This document contains no calculations or measurements, only machine-learned estimates of what each named method would give. Some random noise has been added.

The table lists the surrogate r2SCAN+rVV10 relaxed work of adhesion for the Pt(001)-on-Sr-ended SrHfO3(101) (orthorhombic perovskite structure) interface carrying 4.5 atoms of O per square nanometre (remark: this method failed a lab check: a work of adhesion's change between two substrates) as 1.4 J/m².
Property: relaxed work of adhesion; system: a layer of CuAu(101) on a substrate of Cu2O(111) (cuprite structure) with Mn at a coverage of 1/4 ML sandwiched between them (remark: this method failed a lab check: a work of adhesion's change between two substrates); surrogate r2SCAN+rVV10 value: 2.4 J/m2.
Note that the surrogate r2SCAN separation energy per unit area (after relaxation, impurity kept on the side that minimizes the energy) for Ag(111) on TaN-ended ε-Fe2N-type Ta2N(-12-11) with 2.9 Zr atoms per square nanometre trapped beneath the film (remark: not checked against measurements) is 2.5 J/m2.
Evaluating the relaxed adhesion energy (work per area to split the interface, minimized over which surface keeps the impurity) for the interface between In(101) and lithium niobate-type LiNbO3(11-20) containing 0.44 ML of Mn (remark: not checked against measurements) with surrogate r2SCAN gives 0.36 J/m².
In the surrogate r2SCAN description of β-YF3-type YF3(010) covered first with F at 0.62 monolayer coverage and then with TiAl(101) (remark: not checked against measurements), the film-substrate work of separation (including relaxation, with the impurity remaining on the surface where it is more stable) is about 0.3 J/m2.
The surrogate r2SCAN+rVV10 result for the work of adhesion (energy per area to part the interface into relaxed surfaces, leaving the impurity where the energy is lower) of the TiN(001)/N-ended tungsten carbide-type TaN(10-12) interface after the addition of O at an areal density of 2.3 nm^-2 (remark: this method has passed no lab check, and failed one on pairs that react) is about 1.59 J/m2.
For reference, the surrogate r2SCAN+rVV10 relaxed interfacial work of separation for Ru-ended RuSi(111) (caesium chloride structure) coated with CuAu(101), with 3.9e14 atoms/cm² of C at the boundary (remark: this method has passed no lab check, and failed one on pairs that react) is 2.2 J/m².
Within surrogate r2SCAN+rVV10, the interfacial work of separation (both surfaces relaxed, impurity retained by the one that binds it more strongly) for the interface between TiN(001) and Hf-ended SrHfO3(101) (orthorhombic perovskite structure) containing 6.0 H atoms per square nanometre (remark: this method failed a lab check: a work of adhesion's change between two substrates) comes to 1.55 J/m2.
Checked the surrogate r2SCAN relaxed interfacial work of separation for the TiAl(101)-on-fluorite-type CaF2(111) interface carrying an amount of Mn equivalent to 0.86 ML (remark: not checked against measurements) and got 0.9 J/m².
Note on the Au(001)/rock salt-type TiN(001) boundary decorated with N at an areal density of 3.7 nm^-2 (remark: not checked against measurements): film-substrate work of separation (including relaxation, with the impurity remaining on the surface where it is more stable) with surrogate r2SCAN is about 0.6 J/m2.
If surrogate r2SCAN+rVV10 is used for HfO2(001) (baddeleyite structure) covered first with S at an areal density of 6.3 nm^-2 and then with Rh(111) (remark: this method failed a lab check: a work of adhesion's change between two substrates), the resulting relaxed separation work is about 0.5 J/m².
Evaluating the work of separation after relaxation for a layer of Zn(0001) on a substrate of Ti-ended Ti5Si3(10-11) (Mn5Si3 structure) with 2.5 atoms of H per square nanometre sandwiched between them (remark: not checked against measurements) with surrogate r2SCAN gives 2.0 J/m2.
The surrogate r2SCAN number for the relaxed work of adhesion of Cd(0001) bonded to ReB2(10-10) (rhenium diboride structure) with 8.3e14 S atoms per square centimetre in between (remark: not checked against measurements) is 0.35 J/m².
Using surrogate r2SCAN+rVV10, we find that the interfacial work of separation for TiO2-ended SrTiO3(001) (cubic perovskite structure) covered first with 0.38 ML of Zr and then with NiAl(110) (remark: this method failed a lab check: a work of adhesion's change between two substrates) is 3.4 J/m².
